Compound & Space group & Functional & Result \\
\hline
Ra₃CrNp₂O₉ & #164 & ML-DFT-r2SCAN & me* in the ab plane 11.9 m0 \\
BaSr₃Ca₄Si₃Ge & #62 & ML-DFT-r2SCAN & elastic constant C13 20 GPa \\